Estimated by a model fitted to DFT

| Crystal | Functional | Remark | Interfacial work of separation [J m⁻²] |
|---|---|---|---|
| orthorhombic titanium digermanide (111) covered by cubic ytterbium(110) | ML-estimated r2SCAN+rVV10 | - | 2.2 |
| Pm-3m HoTl(110) on R-3m RbSmSe2(10-14) | ML-estimated r2SCAN+rVV10 | this method failed a lab check: work of separation | 0.9 |
| corundum-type Mg4Nb2O9(0001) covered by cubic yttrium dihydride (110) | ML-estimated r2SCAN+rVV10 | this method failed a lab check: work of separation | 1.5 |
| monoclinic Nb2Se3(10-1) covered by cubic SrHg(100) | ML-estimated r2SCAN+rVV10 | - | 1.5 |
| P-3m1 SiTe2(0001) on P63/mmc SrIn2P2(0001) | ML-estimated r2SCAN+rVV10 | this method failed a lab check: work of separation | 0.9 |
| cubic yttrium nitride (100) covered by tetragonal tin(101) | ML-estimated r2SCAN+rVV10 | this method failed a lab check: work of separation | 1.1 |
| orthorhombic Sr3Sn2O7(100) covered by fcc palladium(100) | ML-estimated r2SCAN+rVV10 | this method failed a lab check: work of separation | 1.1 |
| α-Ga(111) covered by titanium disilicide (010) (Fddd) | ML-estimated r2SCAN+rVV10 | - | 2.1 |